amorphous K50Si38Ge12 oxide | ML-r²SCAN with HSE06's shift (remark: a learned potential made the glass; this method failed a lab check) | estimated optical gap E_opt from Tauc extrapolation 5.08 eV
amorphous Ge15Si9As23Te43Se10 (at.%) | ML-r²SCAN+D3 (remark: a learned potential made the glass) | form. energy 0.03 eV per atom
amorphous (Ga2O3)0.87(P2O5)0.07(In2O3)0.06 | ML-r²SCAN+rVV10 (remark: a learned potential made the glass) | energy of formation from the elements -2.04 eV per atom
Na(110) deposited on LaPd3(100) | ML-r²SCAN+rVV10 (remark: this method failed a lab check) | work of separation per unit area 1.78 J/m2
Sn2Na3ClF6 (space group R-3c, rhombohedral), interstitial hydrogen atom, in the growth that favours it most | ML-r²SCAN with HSE06 band edges (remark: further charges may be stable) | energy of defect formation with the Fermi level at the gap centre 1.61 eV
Cu2Ni5Mo (space group I4/mmm, tetragonal) | ML-DFT (r2SCAN) | estimated band-gap energy 0.00 eV
ferroelectric orthorhombic HfO2(100) deposited on YNbO4(22-1) | ML-r²SCAN+rVV10 (remark: this method failed a lab check) | work of separation per unit area 2.81 J/m2
Fe3Nb3N (space group Fd-3m, cubic), neutral nitrogen vacancy defect, N-rich | ML-DFT (r2SCAN) | E_form 3.50 eV
Sn2Mg2La7Cs3S3O15 (space group P2_1, monoclinic) | ML-hybrid DFT (HSE06) | ε_∞ 3.82
rhombohedral Al2O3(0001) with a LaBi(100) overlayer | ML-r²SCAN+rVV10 with HSE06 band edges (remark: this method failed a lab check) | φ_Bn 3.87 eV
Nb3Sc/a-ZrO2 | ML-DFT (r2SCAN) (remark: a learned potential made the glass; this method failed a lab check) | EWF 3.71 eV
amorphous Si10Sb21Se69 (at.%) | an ML model of a learned potential | mass density (ρ) 4.48 g cm⁻³
Cu14Mn3Na2Ge2 (space group R3m, rhombohedral) | ML-DFT (r2SCAN) | mean linear CTE at room temperature 18.3 ppm/K
MgNb2P (space group P6_3/mmc, hexagonal) | ML-DFT (r2SCAN) | mean linear CTE at room temperature 8.4 ppm/K
BaTiO3–BaxPb1−xHfO3 (x = 0.5) heterointerface, (001) orientation, at the in-plane lattice constant of SrTiO3 | an ML model of a dielectric-dependent hybrid + spin-orbit coupling (remark: this method failed a lab check) | conduction band step from BaTiO3 to Ba0.5Pb0.5HfO3 0.85 eV
ReVTe (space group F-43m, cubic) | ML-r²SCAN+rVV10 | formation enthalpy 0.02 eV per atom
SbRu on amorphous HfSiO4 | ML-DFT (r2SCAN) (remark: a learned potential made the glass; this method failed a lab check) | EWF 4.78 eV
Si(110) with a Pd(110) overlayer, fit 2 | ML-r²SCAN+rVV10 with HSE06 band edges (remark: this method failed a lab check) | φ_Bn 0.67 eV
Ca6Si9Pd8Pt4 (space group Ima2, orthorhombic) | ML-DFT (r2SCAN) | ħω_p 2.83 eV
β-(AlxGa1−x)2O3 (x = 0.375)–β-(InxGa1−x)2O3 (x = 0.25) heterointerface, (010) orientation, at the in-plane lattice constant of β-Ga2O3 | an ML model of a dielectric-dependent hybrid + spin-orbit coupling (remark: this method failed a lab check) | conduction band step from β-Al0.75Ga1.25O3 to β-In0.5Ga1.5O3 -1.26 eV
P42/mnm MnF2(110) on I-42d MgGeAs2(100) | ML-r²SCAN+rVV10 (remark: this method failed a lab check) | work of separation per unit area 0.93 J/m2
V5Si3 on top of AlGaN2(0001) | ML-r²SCAN with HSE06 band edges (remark: this method failed a lab check) | φ_Bn 1.40 eV
silver, Bi at infinite dilution | ML-DFT (r2SCAN) | heat of solution ΔH_sol from the pure element 0.58 eV
Pd2B on top of Si(100), with Te segregation | ML-r²SCAN with HSE06 band edges (remark: this method failed a lab check) | φ_Bn 0.39 eV